Predictions of a model fitted to DFT for possibly hypothetical materials.

* rhombohedral Th₂IrBr₂ (space group #166): ML-DFT (r2SCAN) free-carrier plasma frequency 1.8 eV
* Ag on β-Ga2O3(010): ML-DFT (r2SCAN) specific interfacial energy 2.0 J m-2
* Nd16CdSr7Ir8O48 (space group P1): ML-r2SCAN+U K_0 141 GPa
* monoclinic RbCrCuNiO₈ (space group #14): ML-r2SCAN+U (remark: without LO-TO splitting) top zone-centre optical mode 1013 cm⁻¹
* single-layer α-In₂Se₃ (octahedral indium down) supported on niobium carbide (100): ML-r2SCAN+rVV10 unrelaxed interfacial cleavage energy 0.9 J m-2
* (Mg,Zr)O_x-inserted amorphous SiO₂/HfO₂ (inserted cations: 50% Mg, 50% Zr): ML-DFT (r2SCAN) (remark: a learned potential made the glass; this method failed a lab check; the HfO2 is largely crystalline) ΔV_T -0.19 V
* tetragonal Pt₅Ag₇Cu₂Al₂Ge₂ (space group #123): ML-DFT (r2SCAN) predicted E_g 0.0 eV
* interface of germanium with Si₀.₁₂₅Ge₀.₈₇₅, (001) orientation, at the in-plane lattice constant of Si₀.₇₅Ge₀.₂₅: ML-HSE06+SOC (remark: this method failed a lab check) VBO (Ge − Si₀.₁₂₅Ge₀.₈₇₅) 0.1 eV
* orthorhombic LuIn₂SnS₆ (space group #62), vacancy-mediated In self-diffusion, ion charge: 1, path: the easiest: ML-r2SCAN on a learned potential's paths barrier height for migration 1.1 eV
* orthorhombic KN₈ (space group #65), (0 2 1)-oriented surface: ML-DFT (r2SCAN) OH adsorption energy (r2SCAN) 1.1 eV
* glassy Ge₀.₅₂W₀.₄₈O₂.₄₈: ML-r2SCAN+rVV10 (remark: a learned potential made the glass) ρ 4.6 g/cc
* orthorhombic Na₁₂InGa₆AgS₁₇ (space group #25): ML-r2SCAN0 (remark: without LO-TO splitting) top zone-centre optical mode 406 cm⁻¹
* NbGaAl2 (space group I-4m2): ML-DFT (r2SCAN) formation energy per atom -0.4 eV/atom
* Fe₃Tc gate electrode on a-HfO₂: ML-DFT (r2SCAN) (remark: a learned potential made the glass; this method failed a lab check) EWF 4.2 eV
* orthorhombic Sr₂CuSn₃ (space group #69): ML-DFT (r2SCAN) formation energy per atom -0.6 eV/atom
* (Mg,Y)O_x-inserted amorphous SiO₂/HfO₂ (inserted cations: 75% Mg, 25% Y): ML-DFT (r2SCAN) (remark: a learned potential made the glass; this method failed a lab check; the HfO2 is largely crystalline) ΔV_T -0.37 V
* tetragonal Si₃Ge(112) [diamond structure (110)] on top of rhombohedral zirconium dichloride (0001): ML-r2SCAN+rVV10 (remark: this method failed a lab check) W_sep 0.2 J m-2
* HfNi2Si2 on InAlAs2(110): ML-r2SCAN with HSE06 band edges (remark: this method failed a lab check) Schottky barrier Φ_n 0.5 eV
* cubic ytterbium(111)/orthorhombic lead zirconate (001) Schottky contact: ML-r2SCAN+rVV10 with HSE06 band edges (remark: this method failed a lab check) Schottky barrier Φ_n 0.0 eV
* Hf-terminated strontium hafnate (010) covered by cadmium(0001): ML-r2SCAN+rVV10 with HSE06 band edges Schottky barrier Φ_n 2.3 eV
* Al (space group Fm-3m), dilute Ni solute: ML-DFT (r2SCAN) solution energy relative to the elemental solute -0.9 eV
* hexagonal ScC₆As (space group #186), single As ↔ C site swap, charge: 0: ML-DFT (r2SCAN) E_f (close antisite pair) 2.1 eV
* orthorhombic Ir₃Sn₂As (space group #36), (1 0 0)-oriented surface: ML-DFT (r2SCAN) workfunction 4.7 eV
* LaNi2As2 (space group I4/mmm): ML-DFT (r2SCAN) K_0 103 GPa
* orthorhombic Sr₇NiO₁₂ (space group #44): ML-r2SCAN+rVV10 formation energy per atom -2.3 eV/atom
* orthorhombic Ba₂ZrS₄ (space group #62), (1 1 1)-oriented surface, from the bulk band edges: ML-hybrid DFT (HSE06) ionization potential (IP) 5.3 eV
* ErGa₃/zinc telluride (001) contact: ML-DFT (r2SCAN) specific interfacial energy 0.0 J m-2
* crystalline Ti₃HfN₄ gate electrode on a-ZrO₂, interfacial oxygen 7 nm⁻²: ML-DFT (r2SCAN) (remark: a learned potential made the glass) work of separation with slabs frozen at the interface geometry 4.9 J m-2
* tetragonal PrW₂ (space group #139), (1 0 1)-oriented surface: ML-DFT (r2SCAN) workfunction 2.7 eV
* glassy Sn₀.₇₇Zn₀.₁₅Bi₀.₀₈O₁.₈₁: ML-r2SCAN+rVV10 (remark: a learned potential made the glass) ΔE_form -1.7 eV/atom
* Sr6LuRu2O12 (space group C2/m): ML-DFT (r2SCAN) (remark: without LO-TO splitting) top zone-centre optical mode 772 cm⁻¹
* monoclinic Sb₃Te₂S₂ (space group #12): ML-r2SCAN+rVV10 shear modulus μ 10 GPa